# Neural-network predictions for real and hypothetical materials (not calculations)

Q: What does ML-DFT-r2SCAN give for Ca2Pt3O8 in R-3m?
A: The enthalpy of formation is -1.49 eV atom⁻¹.

Task: estimate the ML-r²SCAN+U+rVV10 result for Fe(BrH3)2C2O4 in C2/c, monoclinic.
Answer: enthalpy of formation -0.84 eV atom⁻¹